La₂O₂Se(01-11) (P-3m1)/La₂O₃(110) (Ia-3) by ML-r²SCAN+rVV10 (remark: this method failed a lab check) -> W_sep 0.96 J m-2
Sc₁₃Al₄CoSn₂Ru₂ (P2) by ML-r²SCAN -> plasma frequency ω_p 1.22 eV
BaPb2O3 (Pnn2) by ML-r²SCAN -> electron effective mass 0.60 m₀
C16H13NO3S (P-1) by ML-HSE06 -> predicted energy band gap 3.53 eV
PdFe₄Ga₈ (I4/mmm) by ML-r²SCAN -> bulk modulus 116 GPa
Y₃P₂Se (Immm) by ML-r²SCAN+rVV10 -> bulk modulus 91 GPa
ML BiOBr/As(0001) by ML-r²SCAN+rVV10 -> work per unit area to rigidly separate the interface 0.24 J m-2
P4/mmm BaNb7O9(001) on P42/nmc ZrO2(001) by ML-r²SCAN+rVV10 with HSE06 band edges (remark: this method failed a lab check) -> electron Schottky barrier 0.98 eV
BaSm2O4 (Fd-3m), at 300 K by ML-r²SCAN -> lattice thermal conductivity κ_l in the absence of isotopic disorder 8.6 W/m·K
CaGd3Ho4N8 (P1) by ML-r²SCAN -> formation energy -1.75 eV atom⁻¹
(42-1)-oriented Ca₂La₃MnSb₂N surface (Cm) by ML-r²SCAN -> surface energy γ 0.79 J m-2
Pm-3m Sc3InN(110) on F-43m AgI(110) by ML-r²SCAN+rVV10 with HSE06 band edges (remark: this method failed a lab check) -> electron Schottky barrier 0.50 eV
CsK₃Ba₄V₄O₁₆ (R-3) by ML-r²SCAN and r²SCAN+rVV10 -> optical dielectric constant 3.29
MgMn₂Te₃ (Cmc2₁) by ML-HSE06 -> predicted energy band gap 3.02 eV
(100)-oriented BaMg₄O₅ surface (I-4), from the bulk band edges by ML-HSE06 -> valence band maximum below the vacuum level 5.43 eV
LaCuSn (Cccm) by ML-r²SCAN, quasi-harmonic to first order -> α_V/3 at 300 K (r2SCAN) 12.9 10⁻⁶/K
Rb₂Cu₂ThS₄ (C2/m), S vacancy (V_S) by ML-DD-RSH-CAM (remark: further charges may be stable) -> (0/-1) acceptor level above the valence band 2.60 eV
amorphous TiO₂/Al₂O₃/Y₂O₃-doped ZrO₂ (11.1 mol% TiO₂, 6.7 mol% Al₂O₃ and 4.4 mol% Y₂O₃) by ML-r²SCAN+rVV10 (remark: a learned potential made the glass) -> energy of formation from the elements -3.61 eV atom⁻¹
CaAs2 (Cc), Se on As's site by ML-HSE06 (remark: further charges may be stable) -> (+1/0) donor level above the valence band 0.71 eV
Au4InSn5 (P3m1), (11-20) surface by ML-r²SCAN -> WF 4.39 eV
VP on β-Ga2O3(010) by ML-r²SCAN with HSE06 band edges (remark: this method failed a lab check) -> electron Schottky barrier 0.44 eV
α-tantalum, dilute Ti solute by ML-r²SCAN -> heat of solution with respect to the pure elemental solute 0.30 eV
PdCoO₂ contact to diamond(001) by ML-r²SCAN -> interface energy 2.42 J m-2
monolayer MoS2 on Pt(111) by ML-r²SCAN+rVV10 with HSE06 band edges (remark: this method failed a lab check) -> electron Schottky barrier 0.88 eV